According to ML-r²SCAN+rVV10, niobium (110)/scheelite-structured calcium tungstate (001) has a metal–substrate distance of 1.50 Å.